{"formula": "Ag(111) on Nb2O5(110) (B-type pentoxide structure)", "xc": "ML-r²SCAN+rVV10 with HSE06 band edges", "electron injection barrier [eV]": 1.27}
{"formula": "Ni-Pd compound NiPd", "sg": "P4/mmm", "case": "(001) face", "xc": "ML-DFT-r2SCAN", "surface energy γ [J m-2]": 2.02}
{"formula": "Rb(HNO3)2(NO3)", "sg": "P1", "xc": "ML-r²SCAN+rVV10", "valence-band hole effective mass [m_0]": 25.9}
{"formula": "SrNiCo2F8 (strontium nickel cobalt fluoride)", "sg": "P-1", "xc": "ML-r²SCAN+U", "effective mass of electrons [m_0]": 8.9}
{"formula": "Al2Pt12P7 (aluminum platinum phosphide)", "sg": "P-6", "xc": "ML-DFT-r2SCAN", "Drude plasma energy ħΩ_p [eV]": 2.41}
{"formula": "β-(Al0.75Ga0.25)2O3/β-Al0.25In0.25Ga1.5O3 heterojunction, (001) orientation, at the in-plane lattice constant of β-Ga2O3", "xc": "an ML model of a dielectric-dependent hybrid + spin-orbit coupling", "remark": "this method failed a lab check", "valence band offset (β-Al1.5Ga0.5O3 relative to β-Al0.25In0.25Ga1.5O3) [eV]": -0.28}
{"formula": "Fm-3m SrF2(110) on Fm-3m HfO2(111)", "xc": "ML-r²SCAN+rVV10 with HSE06 band edges", "valence band offset (SrF2 relative to HfO2) [eV]": -2.58}
{"formula": "ZnTe/ZnMgTe (Zn fraction 0.375) heterojunction, (001) orientation, at the in-plane lattice constant of CdTe", "xc": "ML-HSE06 + spin-orbit coupling", "remark": "this method failed a lab check", "valence band offset (ZnTe relative to Zn0.375Mg0.625Te) [eV]": 0.55}
{"formula": "melt-quenched amorphous Al0.55Si0.45OxNy (N/(N+O) = 0.12)", "xc": "an ML model of a learned potential", "density [g/cm3]": 2.67}
{"formula": "Cu2ZnSiS4(010) (Pmn2_1) covered by PbTe(100) (Fm-3m)", "xc": "ML-r²SCAN+rVV10 with HSE06 band edges", "valence band offset (PbTe relative to Cu2ZnSiS4) [eV]": 0.77}
{"formula": "1L-GeS supported on Pd(110)", "xc": "ML-r²SCAN+rVV10", "unrelaxed work of separation W_sep [J m-2]": 3.46}
{"formula": "melt-quenched amorphous Zn0.71Zr0.17Ta0.12O1.35", "xc": "ML-r²SCAN+rVV10", "remark": "a learned potential made the glass", "density [g/cm3]": 6.10}
{"formula": "Ni8Si2B", "sg": "C2/m", "xc": "ML-DFT-r2SCAN", "Drude plasma energy ħΩ_p [eV]": 3.80}
{"formula": "melt-quenched amorphous La0.86Al0.14OxNy (N/(N+O) = 0.8)", "xc": "ML-r²SCAN+rVV10", "remark": "a learned potential made the glass", "Young's modulus [GPa]": 68}
{"formula": "ZnO(11-20) (P6_3mc) covered by BaNiO3(10-10) (P6_3/mmc)", "xc": "ML-r²SCAN+rVV10 with HSE06 band edges", "valence band offset (BaNiO3 relative to ZnO) [eV]": -0.71}
{"formula": "F-43m InAs(110) on P63mc InN(11-20)", "xc": "ML-r²SCAN+rVV10", "remark": "this method failed a lab check", "W_sep [J m-2]": 1.15}